Q: What does ML-DFT-r2SCAN give for EuAlMn (I4mm)?
A: The phonon free energy at 1000 K is -432 meV atom⁻¹.